These calculated values have been blurred a little, so none is exact.

The approximate r²SCAN (Ansatz, on VASP's structure, k points: 4) data give the change in electron Schottky barrier height for the As dopant occupying Si site 3 in plane 1 of an amorphous Ti0.50Si0.50 contact to Si (6 Ti and 2 Si nearest neighbors, sample 11) as about -0.06 eV.
Approximate HSE06 (VASP, unrelaxed) change in electron Schottky barrier height for sample 2 of Si0.5Ge0.5 contacted by amorphous Ti0.33(Si,Ge)0.67 with the Si atom at site 1 of plane 1 (adjacent to 2 Ge and 2 Si) replaced by Sn: about 0.06 eV.
Here the change in electron Schottky barrier height for substitutional In on Si site 1 (2 Mo and 2 Si neighbors) in the film of the amorphous Mo0.33Si0.67/Si contact (sample 3) is given by approximate HSE06 + spin-orbit coupling as about -0.21 eV.
The value we adopt for the approximate r²SCAN (VASP, relaxed, force limit: 0.01, k points: 3) change in electron Schottky barrier height of substitutional B on Ge site 5 in plane 1 of the Si0.5Ge0.5/amorphous Ti0.50(Si,Ge)0.50 interface (4 Ti and 2 Ge neighbors, wide sample 9) is about 0.05 eV.
For sample 2 of Si0.5Ge0.5 contacted by amorphous Ti0.33(Si,Ge)0.67 with the Si atom at site 1 of plane 1 (adjacent to 2 Ge and 2 Si) replaced by Sb, the change in electron Schottky barrier height at the approximate HSE06 (VASP, unrelaxed) level of theory is about -0.27 eV.
For Sn for Si in plane 1 (site 1, with 2 Ti and 5 Si as neighbours) at a contact of amorphous Ti0.62Si0.38 on Si, sample 2, approximate HSE06 + spin-orbit coupling gives the change in electron Schottky barrier height as -0.14 eV.
The change in electron Schottky barrier height that approximate HSE06 + spin-orbit coupling assigns to C for Si in plane 1 (site 4, with 3 Ti and 3 Si as neighbours) at a contact of amorphous Ti0.50Si0.50 on Si, sample 13 is 0.1 eV.
For reference, the approximate r²SCAN (VASP, relaxed, k points: 4) change in electron Schottky barrier height for sample 7 of Si0.5Ge0.5 contacted by amorphous Ti0.50(Si,Ge)0.50 with the Si atom at site 1 of plane 3 (adjacent to 3 Ge and 1 Si) replaced by As is about -0.69 eV.
For the change in electron Schottky barrier height of substitutional S on Si site 1 (4 Ti and 1 Si neighbors) in the film of the amorphous Ti0.50Si0.50/Si contact (sample 1), approximate r²SCAN (VASP, unrelaxed, k points: 2) yields about 0.1 eV.
This section concerns Al substituting for Si in plane 4 (site 3, 4 Si neighbors) at the a-Ti0.50Si0.50/Si interface, wide sample 3, whose change in electron Schottky barrier height in approximate r²SCAN (Ansatz, unrelaxed) is 0.39 eV.
According to approximate HSE06 + spin-orbit coupling, the change in electron Schottky barrier height for Ga for Ge in plane 4 (site 7, with 3 Ge and 1 Si as neighbours) at a contact of amorphous Ti0.50(Si,Ge)0.50 on Si0.5Ge0.5, wide sample 7 equals 0.4 eV.
Question: For the Sn dopant occupying Si site 4 in plane 2 of an amorphous Ti0.50Si0.50 contact to Si (3 Ti and 3 Si nearest neighbors, sample 16), what is the change in electron Schottky barrier height in approximate HSE06 + spin-orbit coupling? Answer: 0.06 eV.
With the approximate HSE06 (VASP, unrelaxed, spin: True) functional, the change in electron Schottky barrier height for the Al dopant occupying Si site 1 in plane 1 of an amorphous Ti0.50Si0.50 contact to Si (1 Ti and 4 Si nearest neighbors, sample 23) works out to 0.2 eV.
Approximate r²SCAN (VASP, relaxed, force limit: 0.01) predicts the change in electron Schottky barrier height for the antimony dopant replacing silicon at site 1 of atomic plane 2 (coordinated by 4 Si) at the interface between silicon and amorphous Co0.50Si0.50, sample 4 to be -0.29 eV.
The change in electron Schottky barrier height obtained with approximate r²SCAN (Ansatz, on VASP's structure) for wide sample 3 of the Si/amorphous Ti0.50Si0.50 junction with Si replaced by Se at site 6 of the film (coordination shell of 7 Ti and 2 Si) is 0.07 eV.
Estimated change in electron Schottky barrier height for the arsenic dopant replacing silicon at site 1 of atomic plane 4 (coordinated by 4 Si) at the interface between silicon and amorphous Ti0.50Si0.50, sample 3 (approximate HSE06 (Ansatz, unrelaxed, k points: 2)): -0.3 eV.
Approximate HSE06 + spin-orbit coupling | the Sn dopant occupying Si site 3 in plane 1 of an amorphous Ti0.50Si0.50 contact to Si (4 Ti and 2 Si nearest neighbors, sample 7) | change in electron Schottky barrier height | 0.09 eV
